Values estimated by a neural network for materials that may not exist

amorphous La34H30Si24Co12 at 1.703 g/cm³
functional: ML-r²SCAN+rVV10
remark: a learned potential made the glass
E_form: -0.58 eV atom⁻¹

non-crystalline 70.9Al2O3-17.1HfO2-12SiO2 (mol%)
functional: ML-r²SCAN+rVV10
remark: a learned potential made the glass
E_form: -3.26 eV atom⁻¹

amorphous Zn45W26Ge22In7 oxide
functional: ML-r²SCAN+rVV10
remark: a learned potential made the glass
E_form: -1.89 eV atom⁻¹

a-Fe63Co25B5P7
functional: ML-DFT-r2SCAN
remark: a learned potential made the glass
E_form: 0.00 eV atom⁻¹

non-crystalline 46.5TiO2-37.2HfO2-16.3Ta2O5 (mol%)
functional: ML-r²SCAN+rVV10
remark: a learned potential made the glass
E_form: -3.34 eV atom⁻¹

non-crystalline 57SnO2-34ZnO-9SrO (mol%)
functional: ML-r²SCAN+rVV10
remark: a learned potential made the glass
E_form: -1.81 eV atom⁻¹

non-crystalline Ge57Si11Se22Te10
functional: ML-r²SCAN+rVV10
remark: a learned potential made the glass
E_form: 0.02 eV atom⁻¹

amorphous Cu39Zr35Si26
functional: ML-DFT-r2SCAN
remark: a learned potential made the glass
E_form: -0.39 eV atom⁻¹

non-crystalline 24.2Al2O3-41TiO2-34.8HfO2 (mol%)
functional: ML-r²SCAN+rVV10
remark: a learned potential made the glass
E_form: -3.40 eV atom⁻¹

amorphous Si9Te91
functional: ML-r²SCAN+rVV10
remark: a learned potential made the glass
E_form: 0.10 eV atom⁻¹

a-Co46Cu30Mg24
functional: ML-DFT-r2SCAN
remark: a learned potential made the glass
E_form: 0.11 eV atom⁻¹

non-crystalline Sb7Sc19As74
functional: ML-r²SCAN+rVV10
remark: a learned potential made the glass
E_form: -0.40 eV atom⁻¹

amorphous Mo69Al23H8 at 1.800 g/cm³
functional: ML-r²SCAN+rVV10
remark: a learned potential made the glass
E_form: 0.22 eV atom⁻¹

non-crystalline 56.2HfO2-25La2O3-18.7ZrO2 (mol%)
functional: ML-r²SCAN+rVV10
remark: a learned potential made the glass
E_form: -3.76 eV atom⁻¹

a-Fe74B14Zr12
functional: ML-DFT-r2SCAN
remark: a learned potential made the glass
E_form: 0.02 eV atom⁻¹

non-crystalline 79.1SiO2-13Ta2O5-7.9CaO (mol%)
functional: ML-r²SCAN+rVV10
remark: a learned potential made the glass
E_form: -3.00 eV atom⁻¹

non-crystalline 97HfO2-3SrO (mol%)
functional: ML-r²SCAN+rVV10
remark: a learned potential made the glass
E_form: -3.73 eV atom⁻¹

amorphous H47Si53 at 2.042 g/cm³
functional: ML-r²SCAN+rVV10
remark: a learned potential made the glass
E_form: 0.22 eV atom⁻¹

amorphous Sb31Ge21S18Se30
functional: ML-r²SCAN+rVV10
remark: a learned potential made the glass
E_form: -0.11 eV atom⁻¹

non-crystalline As52S48
functional: ML-r²SCAN+rVV10
remark: a learned potential made the glass
E_form: -0.03 eV atom⁻¹

a-Zr77B23
functional: ML-DFT-r2SCAN
remark: a learned potential made the glass
E_form: -0.13 eV atom⁻¹

non-crystalline Ta49S13La38
functional: ML-r²SCAN+rVV10
remark: a learned potential made the glass
E_form: -0.28 eV atom⁻¹

non-crystalline 81.5SnO2-8.7Ga2O3-5.4GeO2-4.3HfO2 (mol%)
functional: ML-r²SCAN+rVV10
remark: a learned potential made the glass
E_form: -1.84 eV atom⁻¹

amorphous Co63B24Si13
functional: ML-DFT-r2SCAN
remark: a learned potential made the glass
E_form: -0.08 eV atom⁻¹